Estimated by a model fitted to DFT

compound	space group	system	method	remark	transition level ε(+/2+) measured from the VBM [eV]
monoclinic HfO2	P21/c	C on Hf's site next to interstitial F	estimated HSE06	shallow levels aren't counted	0.37